1. film of VIr on GaAs(001): ML-r2SCAN with HSE06 band edges (remark: this method failed a lab check) electron barrier 0.60 eV
2. Cu2CdSnSe2S2 (C2): ML-r2SCAN mean lattice thermal conductivity with one isotope of each element at 300 K by the Boltzmann equation in r2SCAN 4.5 W/(m K)
3. amorphous Si56P21La14Ca9 oxide: ML-r2SCAN+rVV10 (remark: a learned potential made the glass) formation energy -3.01 eV/atom
4. Re(0001) coating on baddeleyite-structured HfO₂(001): ML-r2SCAN+rVV10 with HSE06 band edges electron barrier 1.80 eV